C$_{2}$Fe$_{2}$Al (C2/c, monoclinic)
functional: ML-DFT (r2SCAN)
unscreened plasma frequency: 1.74 eV

cubic BaNbO$_{3}$(100)/hexagonal Pt$_{2}$Si$_{3}$(10$\bar{1}$0) interface, fit 2
functional: ML-r2SCAN+rVV10
remark: this method failed a lab check
work of separation: 1.67 J m-2

YGa$_{2}$Si$_{2}$ (I4/mmm, tetragonal)
functional: ML-DFT (r2SCAN)
bulk resistivity at room temperature: 20.4 μΩ-cm

Ba$_{3}$In$_{4}$B$_{2}$O$_{12}$ (R3c, rhombohedral)
functional: ML-r2SCAN+U
remark: without LO-TO splitting
maximum zone-center phonon frequency (no LO-TO splitting): 1183 cm-1

YPt$_{5}$Al (P4/mmm, tetragonal)
functional: ML-DFT (r2SCAN)
predicted bandgap energy: 0.00 eV

Sr$_{2}$Mg$_{15}$Zn$_{2}$ (R$\bar{3}$m, rhombohedral)
functional: ML-DFT (r2SCAN)
unscreened plasma frequency: 3.78 eV

amorphous Ge28As14Al8Se50
functional: ML-r2SCAN+D3
remark: a learned potential made the glass
energy of formation (E$_{form}$): -0.23 eV/atom

KInBiSb$_{2}$P (Pnma, orthorhombic), N-for-Sb substitution (N$_{Sb}$)
functional: ML-r2SCAN+rVV10 with HSE06 band edges
remark: further charges may be stable
trap level E$_{t}$ − E$_{v}$ (0/−1): 0.78 eV

tetragonal SmSF(001)/trigonal BaMg$_{2}$Sb$_{2}$(10$\bar{1}$1) heterojunction
functional: ML-r2SCAN+rVV10 with HSE06 band edges
remark: 4f levels left out
barrier height for holes going from SmSF to BaMg$_{2}$Sb$_{2}$: -2.34 eV

amorphous Zr46W37Hf17
functional: ML-DFT (r2SCAN)
remark: a learned potential made the glass
formation energy relative to the pure elements: 0.23 eV/atom

Se$_{0.71}$In$_{0.23}$Ga$_{0.06}$ glass
functional: ML-r2SCAN+rVV10
remark: a learned potential made the glass
dens.: 5.09 g/cm^3

Mn$_{4}$Co$_{8}$Al$_{3}$Ge (R$\bar{3}$m, rhombohedral)
functional: ML-DFT (r2SCAN)
predicted bandgap energy: 0.00 eV

Y$_{3}$MgCo$_{2}$In$_{3}$ (P$\bar{6}$2m, hexagonal)
functional: ML-DFT (r2SCAN)
shear elastic modulus: 37.0 GPa

Sr$_{2}$ScCrW$_{6}$ (P2$_{1}$/c, monoclinic)
functional: ML-hybrid DFT (HSE06)
predicted bandgap energy: 0.00 eV

TbErAg$_{2}$Se$_{4}$ (Cmm2, orthorhombic), Sr-for-Ag substitution (Sr$_{Ag}$)
functional: ML-hybrid DFT (HSE06)
remark: further charges may be stable; 4f levels left out
trap level E$_{t}$ − E$_{v}$ (+1/0): 1.82 eV

PbTiO3–PbHf0.5Ti0.5O3 heterointerface, coherently strained to (001)-oriented BiAl0.25Sc0.75O3
functional: an ML model of a dielectric-dependent hybrid + SOC
remark: this method failed a lab check
barrier height for electrons going from PbTiO$_{3}$ to PbHf$_{0.5}$Ti$_{0.5}$O$_{3}$: 0.68 eV